Estimated by a model fitted to DFT

We ran ML-r²SCAN+rVV10 on Pm-3m NbIr3(100) on Pm-3m KZnF3(100) (remark: this method failed a lab check: work of separation) and found that its work of separation W_sep is 1.86 J m-2.
We ran ML-r²SCAN+rVV10 on LaPb3(110) on a LaSn3(110) substrate and found that its work of separation W_sep is 1.73 J m-2.
When Fm-3m TiC(100) on C2/m Nb2Se(001) is calculated with ML-r²SCAN+rVV10, the work of separation W_sep is 1.34 J m-2.
When Al(100) on a GaGeTe(0001) substrate is calculated with ML-r²SCAN+rVV10 (remark: this method failed a lab check: work of separation), the work of separation W_sep is 0.26 J m-2.